Surrogate-model predictions

Crystal  Theory  Remark  Result
NbN(10-11) (P-6m2)/LiBr(100) (Fm-3m)  surrogate r²SCAN+rVV10  this method failed a lab check: work of separation  work of separation per unit area 1.15 J m⁻²
P63/mmc Co(10-11) on Cmcm CaAg(111)  surrogate r²SCAN+rVV10  -  work of separation per unit area 2.43 J m⁻²
Re(10-10) (P6_3/mmc)/NaInSe2(10-14) (R-3m)  surrogate r²SCAN+rVV10  this method failed a lab check: work of separation  work of separation per unit area 1.91 J m⁻²
Zr2Si(211) (I4/mcm)/KI(110) (Fm-3m)  surrogate r²SCAN+rVV10  this method failed a lab check: work of separation  work of separation per unit area 0.57 J m⁻²
Pm(0001) (P6_3/mmc)/TmAu(111) (Pm-3m)  surrogate r²SCAN+rVV10  -  work of separation per unit area 2.34 J m⁻²
V3Sn(100) (Pm-3n)/Tc(0001) (P6_3/mmc)  surrogate r²SCAN+rVV10  -  work of separation per unit area 4.38 J m⁻²
HfIr3(110) (Pm-3m)/Mg(0001) (P6_3/mmc)  surrogate r²SCAN+rVV10  -  work of separation per unit area 3.81 J m⁻²
Y2BiO2(101) (I4/mmm)/HfS3(001) (P2_1/m)  surrogate r²SCAN+rVV10  this method failed a lab check: work of separation  work of separation per unit area 0.92 J m⁻²
Pt2Si(112) (I4/mmm)/LaCuO3(01-12) (R-3c)  surrogate r²SCAN+rVV10  -  work of separation per unit area 2.74 J m⁻²
Zr2Si(001) (I4/mcm)/LaSb(100) (Fm-3m)  surrogate r²SCAN+rVV10  -  work of separation per unit area 2.13 J m⁻²
NbN(10-12) (P-6m2)/NbB(010) (Cmcm)  surrogate r²SCAN+rVV10  -  work of separation per unit area 4.17 J m⁻²
Ca4Sb2O(001) (I4/mmm)/LiCl(100) (Fm-3m)  surrogate r²SCAN+rVV10  -  work of separation per unit area 0.31 J m⁻²
DyH2(110) (Fm-3m)/HfSiS(001) (P4/nmm)  surrogate r²SCAN+rVV10  -  work of separation per unit area 1 J m⁻²
P-3m1 Ta2C(01-11) on Pm-3m KTaO3(110)  surrogate r²SCAN+rVV10  this method failed a lab check: work of separation  work of separation per unit area 2.04 J m⁻²
BaH2(001) (Pnma)/Cs2Se3(110) (Cmc2_1)  surrogate r²SCAN+rVV10  -  work of separation per unit area 0.47 J m⁻²
CoGa(110) (Pm-3m)/VFeSb(110) (F-43m)  surrogate r²SCAN+rVV10  this method failed a lab check: work of separation  work of separation per unit area 3.8 J m⁻²
Sr(001) on LiYF4(101) (scheelite structure)  surrogate r²SCAN+rVV10  this method failed a lab check: a work of adhesion's change between two substrates  interface separation energy 0.49 J m⁻²
ScSb(100) (Fm-3m)/MoB2(10-11) (R-3m)  surrogate r²SCAN+rVV10  -  work of separation per unit area 2.58 J m⁻²
MgCu2(111) (Fd-3m)/GeTe(100) (Fm-3m)  surrogate r²SCAN+rVV10  this method failed a lab check: work of separation  work of separation per unit area 1.66 J m⁻²
Ia-3 Dy2O3(110) on F-43m ZnTe(110)  surrogate r²SCAN+rVV10  -  work of separation per unit area 0.53 J m⁻²
ZrSiSe(001) (P4/nmm)/V3Sb(111) (Pm-3n)  surrogate r²SCAN+rVV10  -  work of separation per unit area 1.57 J m⁻²
Sc(0001) on N-ended Ta2N(−12−11) (ε-Fe2N structure)  surrogate r²SCAN+rVV10  this method has passed no lab check, and failed one on pairs that react  interface separation energy 4.01 J m⁻²
La(0001) (P6_3/mmc)/BaO2H2(001) (P2_1/c)  surrogate r²SCAN+rVV10  this method failed a lab check: work of separation  work of separation per unit area 1.04 J m⁻²
Ti2O(10-10) (P-3m1)/Ru7B3(10-10) (P6_3mc)  surrogate r²SCAN+rVV10  -  work of separation per unit area 6.19 J m⁻²